Estimated by a model fitted to DFT

Compound; Functional; Remark; Result
Pm-3n Nb3Pt(111)/Fm-3m MgO(100) interface; ML-predicted r²SCAN+rVV10; this method failed a lab check: work of separation; ideal work of separation (W_sep) 1.2 J m⁻²
P63/mmc V2GaC(0001)/R-3m RbHoS2(0001) interface; ML-predicted r²SCAN+rVV10; this method failed a lab check: work of separation; ideal work of separation (W_sep) 0.4 J m⁻²
Fm-3m Ag(110)/P-6m2 LiPd(10-10) interface; ML-predicted r²SCAN+rVV10; -; ideal work of separation (W_sep) 2.9 J m⁻²
Pm-3m LaCd(100)/Fdd2 Ba3P4(010) interface; ML-predicted r²SCAN+rVV10; this method failed a lab check: work of separation; ideal work of separation (W_sep) 1.3 J m⁻²
Im-3m Mo(110)/Fm-3m LaN(100) interface; ML-predicted r²SCAN+rVV10; this method failed a lab check: work of separation; ideal work of separation (W_sep) 2.4 J m⁻²
Fm-3m CaF2(110)/R3m BaTiO3(11-20) interface; ML-predicted r²SCAN+rVV10; -; ideal work of separation (W_sep) 1.1 J m⁻²
Pm-3m Ti3AlC(100)/F-43m AlP(110) interface; ML-predicted r²SCAN+rVV10; this method failed a lab check: work of separation; ideal work of separation (W_sep) 1.9 J m⁻²
P4/nmm TaMoN(001)/P6/mmm TiB2(10-12) interface; ML-predicted r²SCAN+rVV10; -; ideal work of separation (W_sep) 3.2 J m⁻²
I4/mmm TiAl3(001)/I4/mmm Pt2Si(112) interface; ML-predicted r²SCAN+rVV10; -; ideal work of separation (W_sep) 3.6 J m⁻²
R-3m PtCoO2(0001)/P4/mbm Ta3B2(110) interface; ML-predicted r²SCAN+rVV10; -; ideal work of separation (W_sep) 7 J m⁻²
Pm-3m ErMg(100)/P4/mmm MnIr(112) interface; ML-predicted r²SCAN+rVV10; -; ideal work of separation (W_sep) 3.5 J m⁻²
P63/mmc Ta2AlC(0001) on Pm-3m PrMg(110); ML-predicted r²SCAN+rVV10; -; ideal work of separation (W_sep) 3 J m⁻²
Fm-3m La(100)/R-3m B6O(01-12) interface; ML-predicted r²SCAN+rVV10; this method failed a lab check: work of separation; ideal work of separation (W_sep) 3.7 J m⁻²
C2/c Nb2O5(001)/R-3m MgCN2(01-12) interface; ML-predicted r²SCAN+rVV10; -; ideal work of separation (W_sep) 0.6 J m⁻²
P-4m2 CdZnTe2(112) [zincblende (110)]/P-3m1 MgCl2(0001) interface; ML-predicted r²SCAN+rVV10; -; ideal work of separation (W_sep) 0.1 J m⁻²
Al3Sc(111)/V-terminated A15-type V3Si(001) interface; ML-predicted r²SCAN+rVV10; this method has passed no lab check, and failed one on pairs that react; separation work 3.3 J m⁻²
C2/m Ni3Sn4(001)/Pnma FeB(210) interface; ML-predicted r²SCAN+rVV10; -; ideal work of separation (W_sep) 2.5 J m⁻²
P42/mmc PtS(101)/P43212 ZnP2(001) interface; ML-predicted r²SCAN+rVV10; -; ideal work of separation (W_sep) 1.2 J m⁻²
Fd-3m ZrW2(111)/P63/mmc Ta3AlC2(0001) interface; ML-predicted r²SCAN+rVV10; -; ideal work of separation (W_sep) 6.6 J m⁻²
K(110)/thortveitite-type Sc2Si2O7(110) interface; ML-predicted r²SCAN+rVV10; this method failed a lab check: a work of adhesion's change between two substrates; separation work 0.5 J m⁻²
I4/mmm In(101)/P4/mmm FePt(101) interface; ML-predicted r²SCAN+rVV10; -; ideal work of separation (W_sep) 2.4 J m⁻²
I-42d CdGeAs2(110)/P21/c LaVO4(010) interface; ML-predicted r²SCAN+rVV10; -; ideal work of separation (W_sep) 0.7 J m⁻²
Pm-3m ScAl3(111)/I4/m Ti5Te4(100) interface; ML-predicted r²SCAN+rVV10; -; ideal work of separation (W_sep) 0.8 J m⁻²
P4/mmm TiAl(001) on I41/amd WB(001); ML-predicted r²SCAN+rVV10; -; ideal work of separation (W_sep) 5.7 J m⁻²
P21/m Nb2Se3(10-1) on P-31m CdAs2O6(10-10); ML-predicted r²SCAN+rVV10; this method failed a lab check: work of separation; ideal work of separation (W_sep) 0.7 J m⁻²
Pm-3m TiIr3(111)/Fm-3m LaMg3(111) interface; ML-predicted r²SCAN+rVV10; -; ideal work of separation (W_sep) 3.6 J m⁻²
P213 CoSi(111)/Fm-3m Co(111) interface; ML-predicted r²SCAN+rVV10; -; ideal work of separation (W_sep) 3.7 J m⁻²
P42/mnm SnO2(110) on P63mc AlN(10-10); ML-predicted r²SCAN+rVV10; -; ideal work of separation (W_sep) 1.8 J m⁻²
Fm-3m TiC(100) on P4132 Nb3Al2C(100); ML-predicted r²SCAN+rVV10; -; ideal work of separation (W_sep) 3.4 J m⁻²
I4/mmm TiH2(112)/R-3m Bi2Te3(0001) interface; ML-predicted r²SCAN+rVV10; this method failed a lab check: work of separation; ideal work of separation (W_sep) 0.9 J m⁻²
P6322 Ni3N(10-11)/P63/mmc SrAgP(10-12) interface; ML-predicted r²SCAN+rVV10; this method failed a lab check: work of separation; ideal work of separation (W_sep) 2.9 J m⁻²
P4/nmm HfSiS(001)/I4/mmm HfH2(101) interface; ML-predicted r²SCAN+rVV10; -; ideal work of separation (W_sep) 1.1 J m⁻²